Rough figures, taken from calculations and perturbed at random

A-type La2O3, Hf-vacancy pair (Hf(La)–V(La)); approximate hybrid DFT (HSE06) (remark: a level of Hf_La(0) may be missing; the host may rearrange around v_La(0)); binding energy for neutral defects (positive = bound): 5.27 eV
zinc-blende GaAs, Ga-vacancy pair (Ga(As)–V(As)); approximate hybrid DFT (HSE06) (remark: Ga_As–v_As can rearrange into a lower defect; v_As can rearrange into a lower defect); binding energy for Ga(As)^1- + V(As)^1+ ⇌ (Ga(As)–V(As))^0 (positive = bound): 0.54 eV
monoclinic HfO2, C-Zr pair (C(O)–Zr(Hf)); approximate hybrid DFT (HSE06); binding energy for C(O)^1+ + Zr(Hf)^0 ⇌ (C(O)–Zr(Hf))^1+ (positive = bound): 0.02 eV
beta-Ga2O3 [C2/m], Zn on Ga's site next to Zn on Ga's site; approximate hybrid DFT (HSE06); binding energy for Zn(Ga)^1- + Zn(Ga)^0 ⇌ (Zn(Ga)–Zn(Ga))^1- (positive = bound): 0.26 eV
hafnon (HfSiO4), N-Y pair (N(O)–Y(Hf)); approximate hybrid DFT (HSE06); binding energy for N(O)^1- + Y(Hf)^1- ⇌ (N(O)–Y(Hf))^2- (positive = bound): -0.44 eV
wurtzite GaN [P63mc], As on N's site next to Si on Ga's site; approximate hybrid DFT (HSE06); binding energy for As(N)^0 + Si(Ga)^1+ ⇌ (As(N)–Si(Ga))^1+ (positive = bound): -0.1 eV
HfZrO4 [Pc], Y on Hf's site next to a vacancy of O, an ordered alloy; approximate hybrid DFT (HSE06); binding energy for neutral defects (positive = bound): 3.59 eV
cubic In2O3, C-H pair (C(O)–H(i)); approximate hybrid DFT (HSE06) (remark: the host may rearrange around C_O–H_i(+5); C_O–H_i(+5) may not be converged; the host may rearrange around C_O(+4)); binding energy for C(O)^4+ + H(i)^1+ ⇌ (C(O)–H(i))^5+ (positive = bound): -1.22 eV
wurtzite ZnO [#186], F-vacancy pair (F(O)–V(O)); approximate hybrid DFT (HSE06); binding energy for F(O)^1+ + V(O)^0 ⇌ (F(O)–V(O))^1+ (positive = bound): -0.26 eV
wurtzite AlN [P63mc], Ca on Al's site next to Zn on Al's site; approximate hybrid DFT (HSE06); binding energy for neutral defects (positive = bound): 0.13 eV
sphalerite-type CdTe, Ag-vacancy pair (Ag(Cd)–V(Te)); approximate hybrid DFT (HSE06); binding energy for Ag(Cd)^1- + V(Te)^2+ ⇌ (Ag(Cd)–V(Te))^1+ (positive = bound): 1.03 eV
4H-SiC [#186], C-vacancy pair (C(Si)–V(Si)); approximate hybrid DFT (HSE06) (remark: C_Si–v_Si can rearrange into a lower defect; v_Si(-4) may not be converged; v_Si can rearrange into a lower defect); binding energy for Fermi energy at the conduction band edge (positive = bound): 0.41 eV
α-quartz SiO2 [P3221], Ge on Si's site next to a vacancy of O; approximate hybrid DFT (HSE06) (remark: Ge_Si–v_O(+2) may not be converged); binding energy for Ge(Si)^0 + V(O)^2+ ⇌ (Ge(Si)–V(O))^2+ (positive = bound): 0.23 eV
alpha-Al2O3 [#167], C-Ca pair (C(Al)–Ca(Al)); approximate hybrid DFT (HSE06); binding energy for neutral defects (positive = bound): 4.76 eV
diamond cubic Si [Fd-3m], Ge on Si's site next to interstitial C; approximate hybrid DFT (HSE06); binding energy for Ge(Si)^0 + C(i)^0 ⇌ (Ge(Si)–C(i))^0 (positive = bound): -0.08 eV
InGaZnO4 [P2/m], Hf on In's site next to a vacancy of Ga, an ordered alloy; approximate hybrid DFT (HSE06) (remark: Hf_In–v_Ga can rearrange into a lower defect; v_Ga(-2) can rearrange into a lower defect; v_Ga can rearrange into a lower defect); binding energy for Hf(In)^1+ + V(Ga)^2- ⇌ (Hf(In)–V(Ga))^1- (positive = bound): 1.06 eV
cubic diamond (C), Si-Sn pair (Si(C)–Sn(C)); approximate hybrid DFT (HSE06); binding energy for Si(C)^0 + Sn(C)^0 + 2 h⁺ ⇌ (Si(C)–Sn(C))^2+ (positive = bound): -0.8 eV
monoclinic ZrO2, Sc-Ti pair (Sc(Zr)–Ti(Zr)); approximate hybrid DFT (HSE06) (remark: the host may rearrange around Sc_Zr–Ti_Zr(+1)); binding energy for Sc(Zr)^0 + Ti(Zr)^1+ ⇌ (Sc(Zr)–Ti(Zr))^1+ (positive = bound): 0.02 eV
rutile SnO2 [#136], Sb-Sb pair (Sb(Sn)–Sb(Sn)); approximate hybrid DFT (HSE06); binding energy for Sb(Sn)^1+ + Sb(Sn)^1+ ⇌ (Sb(Sn)–Sb(Sn))^2+ (positive = bound): -0.5 eV
C-type Y2O3, Ge-Zr pair (Ge(Y)–Zr(Y)); approximate hybrid DFT (HSE06) (remark: some electrons of Ge_Y(-2) may be the host's own); binding energy for Ge(Y)^2- + Zr(Y)^0 ⇌ (Ge(Y)–Zr(Y))^2- (positive = bound): 1.14 eV
rhombohedral LaAlO3, Hf-Mg pair (Hf(Al)–Mg(Al)); approximate hybrid DFT (HSE06); binding energy for Fermi energy at the conduction band edge (positive = bound): -0.24 eV
beta-Si3N4, H-O pair (H(i)–O(i)); approximate hybrid DFT (HSE06) (remark: the host may rearrange around H_i–O_i(-1); the host may rearrange around O_i(-2)); binding energy for H(i)^1+ + O(i)^2- ⇌ (H(i)–O(i))^1- (positive = bound): 2.9 eV